Estimates, from a fitted model

Columns: ML-estimated band gap [electron volts]; ML-estimated volume per atom [Å³]; ML-estimated room-temperature thermal conductivity [W/(m K)]; ML-estimated formation energy [eV/atom]
Ca3MnZn3CoSe9: 1.9, 23.8, 1.06, -1.23
Bi0.83Dy0.17VO4: 2.7, 13.80, 1.48, -2.14
RuSi0.56Ge0.44: 0.21, 13.34, 6.7, -0.53
Co3Cu3O26P4Ti5: 2.4, 11.28, 2.46, -2.41
BV(TeO4)2: 2.7, 13.02, 1.92, -1.78
Sb2Se3Sn2Te2: 0.60, 29.0, 0.54, -0.30
Pd0.1Sn0.9Cl2: 3.1, 27.0, 0.65, -1.09
Sb7.9Bi0.1I2O11: 2.5, 19.67, 1.35, -1.29
PdSe0.08S1.92: 0.8, 19.24, 26.3, -0.26
Li1.2K1.8LaAs2: 1.2, 27.2, 1.41, -0.98
Sc0.75Cr0.25TlTe2: 0.34, 29.7, 0.74, -0.84
Ba6Be5Se18Te2W3: 1.4, 27.4, 0.76, -1.19
Lu0.86Pr0.14VO4: 3.6, 13.22, 6.5, -3.14
Tl3AsTe3: 0.80, 32.5, 0.374, -0.22
Al0.9B0.1AsH4O6: 5.8, 9.50, 2.01, -1.68
P5FO7: 5.9, 16.01, 2.70, -1.93
Sb2Se2.7S0.3 (Pnma): 1.2, 26.8, 0.82, -0.25
ZnCu0.1Ag0.9PS4 (Pna21): 2.6, 20.6, 1.05, -0.51
ClDyS: 3.5, 25.5, 1.96, -2.47
ZnSb2W0.04Mo0.96O7: 3.3, 14.94, 1.43, -1.72
Ag2S2SnTe: 1.1, 26.4, 0.365, -0.27
KPr2CuS4: 1.9, 24.5, 1.43, -1.86
CuHoO2: 3.5, 15.21, 6.0, -2.66
Sn0.4In0.6Bi2Te4: 0.26, 32.9, 0.55, -0.26
NaBSe2 (R-3c): 2.7, 23.5, 2.00, -0.62
Al1.06Tl0.94Se3: 1.7, 27.4, 0.65, -0.68
CuGa0.4In0.6S2: 1.8, 20.2, 3.70, -0.66
AsO: 3.3, 17.43, 3.71, -1.04
Li3Te3S10: 1.9, 23.0, 1.26, -0.41
Ba3Bi2Te6: 0.59, 38.1, 0.68, -1.14
DyGa3Cl12: 5.6, 29.5, 0.90, -1.69
TaRh0.75Ir0.25Sn: 1.4, 19.25, 5.9, -0.52